# Learned estimates of DFT results for real and hypothetical materials

Calculations on MgNb₂Al₁₈Pd₂ (space group R3̄) with ML-DFT (r2SCAN) yield a DOS-weighted average phonon frequency ωav of 233 cm⁻¹.

With ML-DFT (r2SCAN), we obtain for Y5Sn3BiPd3Au2 (space group I4/mcm) a width of the photon-energy range with hyperbolic dispersion of 0.000 eV.

With ML-r2SCAN+rVV10 and r2SCAN, we obtain for Rb₂SnMo₂Se₂S₉ (space group P3m1) an ωLO,max of 487 cm⁻¹.

Calculations on ScMn₄GePt₈ (space group F4̄3m) with ML-DFT (r2SCAN) yield a second-order elastic constant C44 of 78.3 GPa.

With ML-DFT (r2SCAN), we obtain for CdFeGe₂P₄ (space group I4̄) a maximum harvesting FOM (e31,f)²/(ε_0ε_r) of 0.18 GPa.

Calculations on CH5N3 (space group P212121) with ML-r2SCAN+rVV10 shifted to the HSE06 gap yield a refractive index in the long-wavelength limit of 1.64.

Calculations on Y₄NiZn₂ (space group R3̄m) with ML-DFT (r2SCAN) yield a R at λ = 650 nm of 48.4 %.

Calculations on Ca₅B₂Ge₃O₁₄ (space group C2/c) with ML-r2SCAN + SOC yield a magnitude of the conduction-band spin splitting of 0.0 meV.